# Neural-network predictions for real and hypothetical materials (not first-principles results)

When amorphous Sn54In28Ga18 oxide is calculated with ML-r2SCAN+rVV10 (remark: a learned potential made the glass), the mass per unit volume is 6.50 g cm⁻³.
We ran ML-r2SCAN+rVV10 on amorphous bismuth zinc oxynitride (Bi0.55Zn0.45O1.164N0.074) (remark: a learned potential made the glass) and found that its mass per unit volume is 7.52 g cm⁻³.
We ran ML-r2SCAN+rVV10 on amorphous In23As3Te74 (remark: a learned potential made the glass) and found that its mass per unit volume is 5.74 g cm⁻³.
When amorphous La65Bi35 oxide is calculated with ML-r2SCAN+rVV10 (remark: a learned potential made the glass), the mass per unit volume is 6.92 g cm⁻³.